Machine-learning estimates, not calculations

Formula  Method  Remark  Result
Ti₃InN(111) on top of Nb₅N₆(0001)  ML-predicted r²SCAN+rVV10  -  ideal work of separation (W_sep) 2.4 J/m^2
Pnma TiSi(001) on R3c LiNbO3(11-20)  ML-predicted r²SCAN+rVV10  this method failed a lab check: work of separation  ideal work of separation (W_sep) 1.4 J/m^2
Pm-3n Nb3Au(100) on I-42d CaGeN2(110)  ML-predicted r²SCAN+rVV10  this method failed a lab check: work of separation  ideal work of separation (W_sep) 3.1 J/m^2
YIr₂(100) on top of Mo(110)  ML-predicted r²SCAN+rVV10  -  ideal work of separation (W_sep) 4.5 J/m^2
ScPt(111) on top of LaPd₃(100)  ML-predicted r²SCAN+rVV10  -  ideal work of separation (W_sep) 3.4 J/m^2
C2/m As2Te3(001) on R-3 BiI3(01-12)  ML-predicted r²SCAN+rVV10  -  ideal work of separation (W_sep) 0.2 J/m^2
P-3m1 Ag2F(10-10) on P-62m TaN(11-20)  ML-predicted r²SCAN+rVV10  -  ideal work of separation (W_sep) 1.3 J/m^2
Hf₅Si₃(0001) on top of YOF(011̄2)  ML-predicted r²SCAN+rVV10  this method failed a lab check: work of separation  ideal work of separation (W_sep) 1.6 J/m^2
Cr(110) on Ni2Si(101) (Co2Si structure)  ML-predicted r²SCAN+rVV10  this method has passed no lab check, and failed one on pairs that react  separation work 4.3 J/m^2
I4/mcm Cr5B3(112) on Cmcm YGe3(010)  ML-predicted r²SCAN+rVV10  -  ideal work of separation (W_sep) 3.4 J/m^2
Rb₂PtS₂(011) on top of ilmenite-type CaSnO₃(011̄2)  ML-predicted r²SCAN+rVV10  -  ideal work of separation (W_sep) 0.5 J/m^2
C2/m NbSb2(20-1) on P3121 Te(10-10)  ML-predicted r²SCAN+rVV10  this method failed a lab check: work of separation  ideal work of separation (W_sep) 0.7 J/m^2